Compound	Space group	Case	Method	Remark	Result
Ca2Ge12SbS16	P4mm	-	ML-r2SCAN+rVV10	-	estimated band-gap energy 0.0 eV
monoclinic TiS$_{3}$(10$\bar{1}$)/cubic Rb$_{2}$S(111) heterojunction	-	-	ML-r2SCAN+rVV10 with HSE06 band edges	-	VBO (TiS$_{3}$ − Rb$_{2}$S) -0.3 eV
BaPdAg$_{2}$	Cmcm	-	ML-r²SCAN	-	plasma energy ħω_p 3.7 eV
(001)-oriented Ca$_{8}$Hf$_{7}$SiO$_{24}$ surface	I4/m	-	ML-r²SCAN	-	γ$_{surf}$ 1.3 J/m2
WSi/amorphous HfSiO$_{4}$ stack	-	-	ML-r²SCAN	a learned potential made the glass	unrelaxed W$_{sep}$ 0.8 J/m2
interface of PbHfO$_{3}$ with Ba$_{0.5}$Pb$_{0.5}$Sn$_{0.5}$Ti$_{0.5}$O$_{3}$, strained to BaZr$_{0.75}$Sn$_{0.25}$O$_{3}$ (001)	-	-	an ML model of a dielectric-dependent hybrid+SOC	this method failed a lab check	VBO (PbHfO$_{3}$ − Ba$_{0.5}$Pb$_{0.5}$Sn$_{0.5}$Ti$_{0.5}$O$_{3}$) 0.4 eV
Ag$_{2}$Ta$_{4}$O$_{11}$	C2/c	-	ML-r2SCAN+U	-	estimated band-gap energy 2.8 eV
amorphous W48Hf52	-	-	ML-r²SCAN	a learned potential made the glass; the modulus is about 15% above a fully relaxed glass's	Young's modulus E 127 GPa
ZnTaWN$_{3}$	R3m	N diffusion via vacancies, path: the easiest	ML-r2SCAN on a learned potential's paths	-	activation energy for migration 2.5 eV
amorphous Zr$_{74}$Ni$_{26}$ alloy	-	-	ML-r²SCAN	a learned potential made the glass	E$_{form}$ -0.1 eV per atom
FeBr$_{3}$ bilayer	-	-	ML-r2SCAN+rVV10	this method failed a lab check	separation energy per unit area 0.20 J/m2
Sr2ZnAs	P21/m	-	ML-r²SCAN	-	bulk modulus B$_{0}$ 36 GPa
Ca$_{3}$EuCl$_{4}$F$_{4}$	P4mm	Eu vacancy defect (VEu)	ML-r2SCAN with HSE06 band edges	further charges may be stable	ε(1−/0) − E$_{v}$ 1.8 eV
Co$_{5}$In$_{6}$	Immm	-	ML-r²SCAN	-	estimated band-gap energy 0.0 eV
ScGe$_{4}$	P4/mbm	-	ML-r²SCAN	-	average linear thermal expansion coefficient at 300 K 17 ×10⁻⁶ K⁻¹
LuHfNbO$_{6}$	P312	-	ML-r2SCANh	-	static relative permittivity 29
hexagonal ZnO(10$\bar{1}$0)/antifluorite K$_{2}$S(111) heterojunction	-	-	ML-r2SCAN+rVV10 with HSE06 band edges	-	VBO (ZnO − K$_{2}$S) -0.6 eV
a-SiO$_{2}$-SrO (molar ratio 92:8)	-	-	an ML model of a learned potential	-	volumetric mass density 2.4 g/cm³
amorphous Zn40Sn32In28 oxide	-	-	ML-r2SCAN+rVV10	a learned potential made the glass	volumetric mass density 6.4 g/cm³
KSbSeS	P2$_{1}$/m	neutral Sb vacancy defect (VSb), Sb-rich	ML-r2SCAN+rVV10	-	E$_{f}$ 2.0 eV
C7H19CoN12	P-1	neutral H vacancy, H-rich	ML-r2SCAN+rVV10	-	E$_{f}$ 1.4 eV
F in Ag at 400 K	-	-	ML-r²SCAN	-	ΔG$_{seg}$ (bulk → GB) -0.7 eV
hexagonal WS$_{2}$(0001)/orthorhombic Ag$_{2}$SO$_{4}$(011) heterojunction	-	-	ML-r2SCAN+rVV10 with HSE06 band edges	-	VBO (WS$_{2}$ − Ag$_{2}$SO$_{4}$) 0.8 eV
a-Te$_{43}$Se$_{30}$Ge$_{27}$	-	-	ML-r2SCAN with HSE06's shift	a learned potential made the glass; this method failed a lab check	estimated E$_{Tauc}$ 0.9 eV